Machine-learning estimates, not calculations

## Pm-3m Fe4N(110) on P21/c LaTaO4(001)
ML-predicted r²SCAN+rVV10 results
remark: this method failed a lab check: work of separation
work per unit area to separate the interface into two free surfaces: 1.51 J/m2

## R-3c InF3(0001) on Pbcm CaNb2O4(010)
ML-predicted r²SCAN+rVV10 results
work per unit area to separate the interface into two free surfaces: 1.93 J/m2

## I41/amd BaCu2O2(001) on P21/c ZnAs2(100)
ML-predicted r²SCAN+rVV10 results
work per unit area to separate the interface into two free surfaces: 0.92 J/m2

## P6322 Ni3N(0001) on P4/mbm V3B2(110)
ML-predicted r²SCAN+rVV10 results
work per unit area to separate the interface into two free surfaces: 5.93 J/m2

## cubic CdSe (110) on a tetragonal Rb2CaH4 (001) substrate
ML-predicted r²SCAN+rVV10 results
work per unit area to separate the interface into two free surfaces: 0.36 J/m2

## Fd-3m LiZn(110) on Immm RbO(001)
ML-predicted r²SCAN+rVV10 results
remark: this method failed a lab check: work of separation
work per unit area to separate the interface into two free surfaces: 0.38 J/m2

## hexagonal K3P (10-10) on an orthorhombic Ge2ON2 (100) substrate
ML-predicted r²SCAN+rVV10 results
work per unit area to separate the interface into two free surfaces: 2.1 J/m2

## cubic Pd3Sn (111) on a hexagonal Pt2Ge (11-21) substrate
ML-predicted r²SCAN+rVV10 results
work per unit area to separate the interface into two free surfaces: 2.81 J/m2